Cu3MnInSnO6 (P-6c2) by ML-HSE06 -> estimated band gap with spin-orbit coupling 1.67 eV
barium silver telluride BaAg₃Te₃ (#71) by ML-r²SCAN+rVV10 -> estimated band gap with spin-orbit coupling 0.00 eV
Bi2NiGaO6 (P21) by ML-HSE06 -> estimated band gap with spin-orbit coupling 1.10 eV
AgSb₃O₈ (#14) by ML-HSEsol -> estimated band gap with spin-orbit coupling 1.59 eV
intermetallic CuPtAu₆ (#123) by ML-r²SCAN -> estimated band gap with spin-orbit coupling 0.00 eV
mercury titanium selenide HgTi₂Se₄ (#12) by ML-HSE06 -> estimated band gap with spin-orbit coupling 0.10 eV
praseodymium borate (PrBO₃) (#62) by ML-HSE06 (remark: 4f levels left out) -> estimated band gap with spin-orbit coupling 6.31 eV
yttrium indium gallium oxide Y₂InGaO₆ (#14) by ML-HSE06 -> estimated band gap with spin-orbit coupling 5.01 eV
intermetallic PdAu₂In₆ (#71) by ML-r²SCAN -> estimated band gap with spin-orbit coupling 0.00 eV
strontium rhodium platinum phosphide Sr₄Rh₅PtP₆ (#71) by ML-r²SCAN -> estimated band gap with spin-orbit coupling 0.00 eV
Mo₃Te₂O₂S₂ (#156) by ML-HSE06 -> estimated band gap with spin-orbit coupling 0.10 eV
intermetallic YHfPt₆ (#25) by ML-r²SCAN -> estimated band gap with spin-orbit coupling 0.00 eV
silver cadmium tin oxide Ag₂CdSnO₄ (#31) by ML-HSE06 -> estimated band gap with spin-orbit coupling 0.76 eV
yttrium tin sulfide Y₄SnS₄ (#12) by ML-r²SCANh -> estimated band gap with spin-orbit coupling 0.37 eV
intermetallic RbCs₃Ag₂Bi₂ (#6) by ML-r²SCAN+rVV10 -> estimated band gap with spin-orbit coupling 1.02 eV
potassium cadmium thallium telluride KCdTlTe (#216) by ML-HSE06 -> estimated band gap with spin-orbit coupling 1.15 eV